Estimated by a model fitted to DFT

crystal, functional, remark, work of separation (WoS) [J/m²]
P6/mmm ThIr5(0001) on P63/mmc GaS(0001), ML-r²SCAN+rVV10, this method failed a lab check: work of separation, 1.44
film of Zr₂Se(010) on Pt₂Si(112), ML-r²SCAN+rVV10, -, 3.13
film of V₃S(110) on ScPdSb(100), ML-r²SCAN+rVV10, this method failed a lab check: work of separation, 1.86
film of BaHCl(001) on Na₃P(0001), ML-r²SCAN+rVV10, -, 0.24